Approximate values from a learned model for materials that may not exist (not first-principles results):

compound	functional	remark	conduction band offset of the second layer with respect to the first layer [eV]
In0.3125Al0.6875As/In0.25Ga0.75P0.375Sb0.625 on InP(001)	ML-HSE06 + spin-orbit coupling	this method failed a lab check	-0.17
Al₀.₄₃₇₅Ga₀.₅₆₂₅As/AlAs₀.₄₃₇₅P₀.₅₆₂₅ heterostructure grown on GaAs(001)	ML-HSE06 + spin-orbit coupling	this method failed a lab check	-0.53
In₀.₃₁₂₅Ga₀.₆₈₇₅N/AlN heterostructure grown on ZnO(0001)	ML-HSE06 + spin-orbit coupling	this method failed a lab check	1.72
In₀.₂₅Ga₀.₇₅As/Ge heterostructure grown on GaAs(110)	ML-HSE06 + spin-orbit coupling	this method failed a lab check	0.16